Neural-network predictions for materials that may not exist (not simulated directly).

With ML-r2SCAN+rVV10, we obtain for Y₇BeAl₂₈Si₂Sb₃₇ in P-1 (temp. 300 K) a kL (no isotope scattering) of 4 W/mK.
With ML-PBEsol, we obtain for AlTi₂TaN₄ (10-10) in P6₃/mmc a surface energy γ of 2.1 J m-2.
With ML-r2SCAN, we obtain for Al7MoN8 in P4/mmm a bulk modulus of 265 GPa.
Calculations on Ra24Sr11ZnO36 in Pm with ML-r2SCAN0 yield a formation energy from the elements of -2.6 eV atom⁻¹.
Calculations on TiTaO3 in C2/m with ML-r2SCAN yield a r2SCAN electronic dielectric constant of 10.
With ML-r2SCAN, we obtain for a dilute Zn impurity in aluminum (Al) a heat of solution with respect to the pure elemental solute of 0.2 eV.
With an ML model of a learned potential, we obtain for Si₀.₆La₀.₃₆Ta₀.₀₄O₁.₈₄ glass a mass density of 4.1 g cm⁻³.
Calculations on Cr₂(PO₄)Br in P2₁/c with ML-r2SCAN+U (remark: without LO-TO splitting) yield a highest-frequency Γ mode without LO–TO splitting of 1178 cm⁻¹.
Calculations on the (01-14) surface of Li4CuZnGe2 in P-3m1 with ML-r2SCAN yield an E_vac − EF of 3.6 eV.
Calculations on H at an interstitial site in orthorhombic scandium molybdate with ML-DD-RSH-CAM (remark: further charges may be stable) yield a (1+/0) charge transition level above the VBM of 5.4 eV.
Calculations on a (100) slab of lutetium pyrosilicate (Lu₂Si₂O₇) in P4₁2₁2 (from the bulk band edges) with ML-HSE06 yield an E_vac − E_VBM of 9.2 eV.
Calculations on VIn in Fm-3m with ML-r2SCAN, quasi-harmonic to first order yield a mean linear thermal expansion coefficient at 300 K from r2SCAN of 14 ×10⁻⁶ K⁻¹.
Calculations on Ca3NiIn3Si2 in Pm-3n with ML-r2SCAN yield an ωp of 3.3 eV.
With ML-PBEsol, we obtain for Au₄InP₁₀ in R3m an estimated bandgap of 0.0 eV.
Calculations on As₀.₃₇Sb₀.₃₂S₀.₃₁ glass with ML-r2SCAN+D3 (remark: a learned potential made the glass) yield an E_form of 0.0 eV atom⁻¹.
With ML-r2SCAN+rVV10, we obtain for K4Rb4As2Se in Cmcm an effective mass of electrons of 0.21 m₀.